Surrogate-model predictions

1. film of P-AuBr(001) on cubic Ge(111): surrogate r2SCAN+rVV10 interfacial work of separation 0.4 J m-2
2. Pm-3m BaSnO3(110) on Pbcn MgTe2O5(001): surrogate r2SCAN+rVV10 interfacial work of separation 0.6 J m-2